Neural-network predictions (not first-principles results):

CaO₆TiY₂ [P6₃mc, no. 186], neutral O vacancy | ML-r2SCANh | change in net magnetic moment per vacancy: 0.01 μ_B
Br₂O₅Sc₂Sr₃ [I4/mmm, no. 139] | ML-r2SCAN meta-GGA | VB1–VB2 splitting: 0.00 eV
BaP₁₂Zn₇ [R3̄, no. 148], at a temperature of 300 K | ML-r2SCAN meta-GGA | thermal-conductivity-weighted median phonon lifetime: 18 ps
Dy₂MgO₆Pt [P2₁/c, no. 14] | ML-r2SCAN meta-GGA | conduction-band Fröhlich electron–phonon coupling constant: 4